Estimated by a model fitted to DFT

compound; case; method; remark; transition level above valence band (+3/+1) [eV]
cubic In2O3; S–Mg complex (S_O–Mg_In); estimated HSE; shallow levels aren't counted; 1.4